CdSe/Hg₀.₃₇₅Mg₀.₆₂₅S₀.₄₃₇₅Se₀.₅₆₂₅ (substrate: In₀.₇₅Al₀.₂₅As(110)) by ML-HSE06+SOC (remark: this method failed a lab check) → conduction band offset of the second layer with respect to the first layer 0.11 eV
amorphous W37Ge16Te47 by ML-r2SCAN (remark: a learned potential made the glass) → static relative permittivity 19.1
bilayer of Bi₂Te₃ by ML-r2SCAN+rVV10 (remark: this method failed a lab check) → reversible work of separation per unit interface area 0.301 J/m^2
AlSnCN (P3m1, no. 156), (112̄0)-oriented surface by ML-r2SCAN+rVV10 → VBM depth below vacuum 5.19 eV
K₂VTe₃O₁₂ (R3̄m, no. 166), (011̄8)-oriented surface, from the bulk band edges by ML-HSE06 → VBM depth below vacuum 7.24 eV
glassy Ti₃₀.₇Si₂.₇O₆₆.₇ by ML-r2SCAN (remark: a learned potential made the glass) → static relative permittivity 27.5
As₃SbO₁₀ (C2, no. 5) by ML-r2SCAN → compression modulus 75 GPa
Ir impurity in Ru at T = 550 K by ML-r2SCAN → GB segregation free energy -0.16 eV
Sr₃In₂WO₉ (P3̄m1, no. 164) by ML-r2SCAN → effective mass of a hole (m*h) 1.71 m0
amorphous Zr0.8Ti0.2O2 on 4H-SiC by ML-r2SCAN with hybrid band edges (remark: a learned potential made the glass; this method failed a lab check) → conduction band offset (insulator relative to the semiconductor) 0.05 eV
Sr₃ScCrO₆ (R3̄c, no. 167), at 300 K by ML-r2SCAN+U → phonon thermal conductivity of the isotopically pure crystal 7.3 W/(m·K)
Ag2TaSbO6 (P21/c) by ML-HSE06 → estimated electronic band gap 3.20 eV
Mo(110)/TiC(001) by ML-r2SCAN+rVV10 (remark: this method failed a lab check) → interfacial cleavage energy 3.95 J/m^2
Mg₄IrRhGa₂ (P6̄m2, no. 187) by ML-r2SCAN → αV/3 at 300 K 13.0 ppm/°C
Ni₃Cu₂Si (Cmmm, no. 65) by ML-r2SCAN → compression modulus 204 GPa
Ba(110)/Pt-terminated PtCoO₂(0001) by ML-r2SCAN+rVV10 (remark: this method failed a lab check) → interfacial cleavage energy 3.57 J/m^2
Ba₃Sr₃Sb₂N₂ (P6₃/mmc, no. 194), C_N defect by ML-r2SCAN+rVV10 with HSE06 band edges (remark: further charges may be stable) → acceptor level (0/-1) above Ev 0.79 eV
Sr₈H₃Br₃O₇ (Pnma, no. 62) by ML-r2SCAN (remark: without LO-TO splitting) → top zone-centre optical mode 2929 1/cm
K(110) on RuSi(110) (caesium chloride structure) by ML-r2SCAN+rVV10 (remark: this method failed a lab check) → interfacial cleavage energy 1.18 J/m^2
P-6m2 NbN(10-10) on Fm-3m BaTe(100) by ML-r2SCAN+rVV10 with HSE06 band edges (remark: this method failed a lab check) → electron injection barrier 1.79 eV
Ti₅Se₂ (C2/c, no. 15) by ML-r2SCAN → plasma energy ħω_p 1.55 eV
melt-quenched amorphous WIrFe (atomic ratio W:Ir:Fe = 64:32:4) by ML-r2SCAN (remark: a learned potential made the glass) → dens. 16.65 g/cm³
tantalum pentoxide (I4/mmm, no. 139), neutral V_O defect, O-rich by ML-r2SCAN → formation energy 4.66 eV
LaC₉ (R3̄m, no. 166), (001)-oriented surface by ML-r2SCAN+D4 → surface energy σ 0.27 J/m^2